Values estimated by a neural network for possibly hypothetical materials:

[ML-HSE06] Zr2CoIrSb2(100) surface in I-42d, #122, from the bulk band edges: ionisation energy = 4.49 eV
[ML-r2SCAN+rVV10] P63/m LaBr3(10-11) on P21/m ZrTe3(001) (remark: this method failed a lab check): work of separation = 0.19 J m-2